# Values estimated by a neural network for known or invented materials (not calculations)

Task: estimate the ML-r²SCAN with HSE06 band edges result for a Mg dopant on an Y site in C₃N₆Y₂ in R3̄c, No. 167 (remark: further charges may be stable).
Answer: (0/-) charge transition level above the VBM 1.24 eV

Q: What does ML-r²SCAN+rVV10 with HSE06 band edges give for a S-on-B antisite defect in B₂Ca₃S₆ in C2/c, No. 15 (remark: further charges may be stable)?
A: The (0/-) charge transition level above the VBM is 1.27 eV.